Estimated by a model fitted to DFT

We ran ML-predicted r2SCAN+rVV10 on P-6m2 WN(10-10)/R-3m NaInS2(10-11) (remark: this method failed a lab check: work of separation) and found that its ideal work of separation (W_sep) is 0.34 J/m2.
When Cu3Au(111) on a NbN(001) substrate is calculated with ML-predicted r2SCAN+rVV10 (remark: this method has passed no lab check, and failed one on pairs that react), the separation work is 1.9 J/m2.